Estimated by a model fitted to DFT

When hexagonal technetium(0001) deposited on orthorhombic platinum digermanide (010) is calculated with ML-estimated r2SCAN+rVV10, the separation work is 3.13 J/m^2.
When hexagonal magnesium(0001) deposited on tetragonal silver aluminum sulfide (101) is calculated with ML-estimated r2SCAN+rVV10 (remark: this method failed a lab check: work of separation), the separation work is 1.11 J/m^2.
We ran ML-estimated r2SCAN+rVV10 on cubic AuZn(110) deposited on cubic titanium nitride (100) and found that its separation work is 1.45 J/m^2.
We ran ML-estimated r2SCAN+rVV10 on hexagonal magnesium diboride (101̄1) deposited on titanium disilicide (021) (Cmcm) and found that its separation work is 2.32 J/m^2.